Estimated by a model fitted to DFT

the hafnium trisulfide (001)/iron monosilicide (110) interface was studied in estimated r2SCAN+rVV10, where its work of interfacial separation equals 1 J/m^2. Within estimated r2SCAN+rVV10, the BaAg5(10-10)/LiGa(100) interface is found to have a work of interfacial separation of 1.68 J/m^2.